Calculated results with some random noise added

Crystal; Space group; Case; Functional; (-/0) defect level above the top of the valence band [eV]
monoclinic HfO2; P21/c; Sc on Hf's site next to Ti on Hf's site; approximate HSE06 hybrid DFT; 0.66
beta-Si₃N₄; P6₃/m, hexagonal; Ge substitutional on Si paired with a Mg substitutional on Si; approximate HSE06 hybrid DFT; 0.71
diamond (C); -; substitutional B paired with substitutional Ge; approximate HSE06 hybrid DFT; 2.08
wurtzite AlN; P6₃mc, hexagonal; O substitutional on N paired with a Zr substitutional on Al; approximate HSE06 hybrid DFT; 4.85